At the ML-r²SCAN level, orthorhombic LaY5Au6 in Cmmm, No. 65 shows a DFT+SOC formation energy of -0.91 eV/atom.